Machine-learning estimates, not calculations

ML-predicted HSE06 run on α-germanium, (Zn_{Ge}–Zn_{Ge}) defect complex (remark: shallow levels aren't counted) finished: E(4-/3-) - E_VBM = 0.7 eV
estimated HSE06 run on rock-salt magnesium oxide, (Ga_{Mg}–I_{O}) defect complex (remark: shallow levels aren't counted) finished: E(0/2+) - E_VBM = 4.97 eV
ML-predicted HSE06 run on wurtzite gallium nitride (space group P6_3mc, hexagonal), (Si_{Ga}–Sr_{Ga}) defect complex finished: pair binding energy (positive = bound) for EF at midgap = 0.69 eV
estimated HSE06 run on monoclinic HfO2 (space group P21/c), Be on Hf's site next to Sc on Hf's site finished: pair binding energy (positive = bound) for Be_{Hf}^• + Sc_{Hf}^× -> (Be_{Hf}-Sc_{Hf})^• = 1.01 eV
estimated HSE06 run on beta-gallium(III) oxide (space group C2/m, monoclinic), (Cu_{Ga}–Ge_{Ga}) defect complex finished: pair binding energy (positive = bound) for Cu_{Ga}^• + Ge_{Ga}^• -> (Cu_{Ga}-Ge_{Ga})^•• = -0.17 eV
ML-HSE06 run on 4H-silicon carbide, (Al_{Si}–Co_{C}) defect complex (remark: shallow levels aren't counted) finished: E(0/1+) - E_VBM = 1.16 eV
estimated HSE06 run on 2H-aluminum nitride, (Te_{N}–Va_{N}) defect complex finished: pair binding energy (positive = bound) for Te_{N}^• + Va_{N}^× -> (Te_{N}-Va_{N})^• = 1.22 eV
surrogate HSE06 run on α-quartz SiO2 (space group P3221), C on Si's site next to Se on O's site (remark: shallow levels aren't counted) finished: E(0/1+) - E_VBM = 1.94 eV
ML-estimated HSE06 run on C-type yttria, (N_{O}–Sn_{Y}) defect complex (remark: shallow levels aren't counted) finished: E_CBM - E(3+/4+) = 4.69 eV
estimated HSE06 run on HZO (space group Pc, monoclinic), (Mg_{Hf}–Va_{Hf}) defect complex, ordered arrangement of the alloy atoms (remark: shallow levels aren't counted) finished: E_CBM - E(2-/1-) = 4.04 eV
ML-estimated r2SCAN run on SiGe (space group F-43m), Mg migration by the interstitial mechanism, ordered zinc-blende, charge 0 finished: migration barrier = 1.35 eV
surrogate HSE06 run on ceria (CeO2) (space group Fm-3m), Fe on Ce's site next to Ta on Ce's site (remark: shallow levels aren't counted) finished: acceptor ionization energy (1-/0) = 2.37 eV
ML-estimated HSE06 run on 2H-tungsten diselenide, (Re_{W}–Sc_{W}) defect complex finished: pair binding energy (positive = bound) for neutral defects = 1.42 eV
estimated HSE06 run on bixbyite In2O3 (space group Ia-3), Ca on In's site next to Zn on In's site finished: pair binding energy (positive = bound) for Ca_{In}′ + Zn_{In}^× -> (Ca_{In}-Zn_{In})′ = 0.36 eV
estimated HSE06 run on zinc-blende GaAs (space group F-43m), Sc on Ga's site next to interstitial Cl finished: pair binding energy (positive = bound) for Sc_{Ga}^× + Cl_{i}^• -> (Sc_{Ga}-Cl_{i})^• = 0.4 eV
ML-estimated HSE06 run on fluorite calcium fluoride, (Mn_{Ca}–Ti_{Ca}) defect complex finished: pair binding energy (positive = bound) for neutral defects = 0.58 eV
surrogate HSE06 run on h-boron nitride (space group P6_3/mmc, hexagonal), (S_{N}–Zr_{B}) defect complex (remark: shallow levels aren't counted) finished: E(0/1+) - E_VBM = 2.92 eV
ML-estimated HSE06 run on zinc-blende GaP (space group F-43m), Fe on Ga's site next to interstitial Ni (remark: shallow levels aren't counted) finished: acceptor ionization energy (1-/0) = 0.99 eV
ML-HSE06 run on beta-silicon nitride, (Ca_{Si}–In_{Si}) defect complex (remark: shallow levels aren't counted) finished: acceptor ionization energy (1-/0) = 0.91 eV
surrogate HSE06 run on α-aluminum oxide (space group R-3c, rhombohedral), (Fe_{Al}–H_{i}) defect complex finished: pair binding energy (positive = bound) for Fe_{Al}′ + H_{i}′ -> (Fe_{Al}-H_{i})′′ = 0.37 eV
ML-estimated r2SCAN run on AlAs (space group F-43m), Ga migration by the vacancy mechanism, zinc-blende, on Al's site, paired with a vacancy of Al, charge -3 finished: migration barrier = 1.92 eV
ML-predicted HSE06 run on α-quartz germania (space group P3_121, trigonal), P hopping between interstitial positions, 3+ charge state finished: migration barrier = 1.71 eV
ML-HSE06 run on alpha-SnO (space group P4/nmm), P on Sn's site next to Zr on Sn's site finished: pair binding energy (positive = bound) for P_{Sn}′ + Zr_{Sn}^× -> (P_{Sn}-Zr_{Sn})′ = 0.26 eV
ML-HSE06 run on 2H-molybdenum disulphide (space group P6_3/mmc, hexagonal), (Li_{Mo}–W_{Mo}) defect complex finished: pair binding energy (positive = bound) for Li_{Mo}′′ + W_{Mo}^× -> (Li_{Mo}-W_{Mo})′′ = 0.04 eV
estimated r2SCAN run on rock-salt titanium carbide (space group Fm-3m, cubic), He hopping between interstitial positions finished: migration barrier = 1.21 eV
surrogate r2SCAN run on ZnS (space group F-43m), As migration by the interstitial mechanism, zinc-blende, charge +3 finished: migration barrier = 1.16 eV
ML-HSE06 run on anatase (titanium dioxide), (Be_{Ti}–Ga_{Ti}) defect complex (remark: shallow levels aren't counted) finished: donor ionization energy (0/1+) = 2.77 eV
ML-predicted r2SCAN run on ordered zinc-blende As2GaIn (space group P-4m2, tetragonal), Hf hopping between interstitial positions, 1+ charge state finished: migration barrier = 1.26 eV
surrogate r2SCAN run on zinc-blende gallium antimonide (space group F-43m, cubic), Pd hopping between interstitial positions, neutral charge state finished: migration barrier = 0.37 eV
estimated HSE06 run on zinc-blende ZnSe, (Cd_{Zn}–Va_{Zn}) defect complex (remark: shallow levels aren't counted) finished: acceptor ionization energy (1-/0) = 0.67 eV
estimated HSE06 run on cubic diamond (carbon), (Te_{C}–F_{i}) defect complex (remark: shallow levels aren't counted) finished: E(0/1+) - E_VBM = 3.88 eV
estimated HSE06 run on ZB indium phosphide, (Ga_{In}–In_{P}) defect complex finished: pair binding energy (positive = bound) for Ga_{In}^× + In_{P}^× -> (Ga_{In}-In_{P})^× = 0.57 eV